Compound & Method & Remark & Schottky barrier to the valence band [eV] \\
\hline
WRh3 on AlN(0001) & ML-r²SCAN with HSE06 band edges & this method failed a lab check & 2.40 \\
Hf$_5$Sn$_3$ in contact with Si(110), with segregated Mg & ML-r²SCAN with HSE06 band edges & this method failed a lab check & 0.77 \\
Ti$_3$Cu$_4$ in contact with In$_2$AsP(110) & ML-r²SCAN with HSE06 band edges & this method failed a lab check & 0.91 \\
VP$_4$ in contact with Cd$_2$SeTe(001) & ML-r²SCAN with HSE06 band edges & this method failed a lab check & 0.91 \\
NbRh in contact with Ge(001) & ML-r²SCAN with HSE06 band edges & this method failed a lab check & 0.09 \\
PtZn on InGaP2(001) & ML-r²SCAN with HSE06 band edges & this method failed a lab check & 0.86 \\
ZrMo$_2$ in contact with InGaAs$_2$(110) & ML-r²SCAN with HSE06 band edges & this method failed a lab check & 0.66 \\
Au$_3$Cu in contact with Ge(110) & ML-r²SCAN with HSE06 band edges & this method failed a lab check & 0.01 \\